We used a machine-learned model to estimate what the named method would give for every value below; these are not calculations or measurements. Some random noise has been added.

The predicted pair stabilization energy (energy saved by combining two neutral defects into a neutral complex) for the Pt interstitial and the Cl_As substitutional defect side by side in In0.5Ga0.5As, with In and Ga in alternate (001) planes (the real alloy is mostly random), using ML-HSE06, is 0.8 eV.
In the ML-HSE06 description of the V_Se defect in the first coordination shell of the Ca-on-Zn substitution in ZnSe (F-43m), the binding energy (drop in energy from two distant neutral defects to one neutral pair) is 1.2 eV.
ML-HSE06 pair stabilization energy (energy saved by combining two neutral defects into a neutral complex) for Y on a host lattice site next to the F_i defect in C (Fd-3m): 2.8 eV.
Question: For the S interstitial and substitutional Ca on the Sc site in adjacent positions in the Sc2O3 (Ia-3) lattice, what is the pair binding energy (neutral charge states, negative if unbound) in ML-HSE06? Answer: 1.15 eV.
Based on ML-HSE06, the pair dissociation energy (energy needed to split the neutral pair into isolated neutral defects) for the nearest-neighbour pair of Br substituting for As and Au substituting for Al in AlAs is estimated at about 2.8 eV.
The value we adopt for the ML-HSE06 pairwise binding energy of a defect pair in rutile TiO2 with substitutional F on the O site next to Ta at an interstitial site (remark: all defects neutral) is -0.1 eV.
